Estimates for ideal, clean interfaces

estimated r2SCAN+rVV10 predicts that fcc Co(100) on cubic ZnGa₂O₄(110) (remark: this method failed a lab check: work of separation) has a work of separation of 1.41 J/m².

estimated r2SCAN+rVV10 gives monoclinic ScAl₃N₄(010) [wurtzite (11-20)] on hexagonal ScAl₃C₃(0001) a work of separation of 2.08 J/m².

estimated r2SCAN+rVV10 gives rhombohedral Bi(0001) on hexagonal YB₂(112̄0) a work of separation of 1.27 J/m².

estimated r2SCAN+rVV10 gives CsCl-type PrCd(100) on hexagonal Hf₅Al₃N(101̄0) a work of separation of 2.47 J/m².

estimated r2SCAN+rVV10 predicts that cubic PbTe(110) on cubic SrTiO₃(110) has a work of separation of 0.51 J/m².

estimated r2SCAN+rVV10 predicts that orthorhombic Hf₃AlN(001) on hexagonal Zr₅Al₃C(101̄0) has a work of separation of 2.96 J/m².

estimated r2SCAN+rVV10 gives rutile IrO₂(110) on hexagonal HfB₂(0001) a work of separation of 5.75 J/m².

estimated r2SCAN+rVV10 gives orthorhombic W₂C(101) on cubic Nb₃Pt(111) a work of separation of 5.47 J/m².